Machine-learning estimates, not calculations

1. Ti5Al2C3 (0001) [R-3m]/La2Si2O7 (001) [P21/c]: surrogate r2SCAN+rVV10 (remark: this method failed a lab check: work of separation) separation work 1.9 J m-2
2. SrSn (111) [Cmcm]/SnSe2 (0001) [P-3m1]: surrogate r2SCAN+rVV10 (remark: this method failed a lab check: work of separation) separation work 1.1 J m-2